Crystal; Symmetry; System; Method; Remark; Result
NiCoTe2O6; #2; -; ML-r2SCAN+U; -; electron band mass 2.34 mₑ
amorphous Se83Y17 oxynitride with 39% N; -; -; ML-r²SCAN; a learned potential made the glass; static relative permittivity 10.8
(1 1 2) SnYSrSbO7 surface; #74; -; ML-r²SCAN; -; surface energy per unit area 1.49 J/m^2
zinc aluminate (ZnAl2O4); #74; V_O center; ML-r2SCAN with HSE06 band edges; further charges may be stable; donor level (1+/0) above E_v 2.92 eV